Estimates, from a fitted model

Columns: ML-estimated band gap [eV]; ML-estimated highest zone-centre phonon frequency [cm⁻¹]; ML-estimated Debye temperature [K]; ML-estimated volume per atom [Å³ per atom]; ML-estimated dielectric constant
CeZn3Sb0.03P2.97 (space group P63/mmc): 0.42 343 334 20.1 23
Na$_{2}$Mo$_{3}$SO$_{13}$: 3.2 1171 315 14.01 9
Cs$_{3}$Sb$_{1.85}$Bi$_{0.15}$Cl$_{9}$: 2.9 309 150 33.2 12
rhenium tetrafluoride (space group I4$_{1}$/a): 2.4 716 245 13.30 5.5
SiP2H16C6I2: 4.1 3172 198 13.18 4.1
CsSmSe$_{2}$: 2.9 171 199 33.3 11
Na$_{3}$NiO$_{2}$: 1.3 522 376 14.78 9
Cd0.98Zn0.02F2: 6.9 344 321 12.98 8
CoOSSr: 1.4 595 306 17.94 12
Sb$_{2}$ZnH$_{2}$F$_{14}$ (space group Pnma): 6.3 1504 246 13.21 5.0
Ag$_{0.45}$Cu$_{1.35}$Se: 0.9 222 196 17.76 16
Cs$_{2}$Sn$_{0.94}$Te$_{0.06}$Cl$_{6}$: 4.0 311 131 31.1 6.0
Ga$_{4}$C$_{3}$: 1.6 746 522 12.69 19
Ba$_{3}$Gd$_{2}$WO$_{9}$: 3.7 759 352 15.68 31
HoCd4B3O10: 3.7 1285 371 11.83 12
Cs0.08Rb0.92InI4: 2.8 184 97.6 46.4 6.4
Na2Mn2Fe0.4Si1.6O7: 3.5 981 502 12.22 9
Cs$_{2}$Sn$_{3}$(SbTe$_{5}$)$_{2}$: 0.75 206 128 38.3 33
Cs$_{4}$FeBr$_{6}$ (space group R-3c): 3.1 172 123 39.2 5.8
scandium bromide (space group R-3): 3.9 282 167 30.3 7.4
Sn$_{0.71}$Ge$_{0.29}$S: 1.3 311 231 23.5 27
NiAg3I5: 1.7 191 113 30.9 8
EuCaS2: 2.1 240 315 25.0 11
LiCr$_{0.3}$Co$_{0.7}$O$_{2}$: 1.6 734 503 9.40 12
Lu$_{0.53}$Er$_{0.47}$MgO$_{4}$: 4.9 850 463 11.49 10
In$_{1.1}$Cu$_{0.5}$Se$_{2.5}$: 0.9 222 191 25.9 12
CsTi0.3W1.7O6: 3.3 1029 293 15.52 25
Ce$_{3}$GaS$_{6}$ (space group Cmc2$_{1}$): 2.0 349 284 23.9 14
Cs$_{0.36}$Ba$_{0.64}$Fe$_{2}$S$_{3}$: 0.49 418 232 23.2 15
CsSiB$_{3}$Te$_{0.01}$O$_{6.99}$: 7.0 1477 475 13.04 5.5
BaNd$_{2}$CdS$_{5}$: 2.4 333 257 24.7 19
K$_{3}$CeAs$_{2}$S$_{8}$ (space group P2$_{1}$/c): 2.1 464 204 27.5 9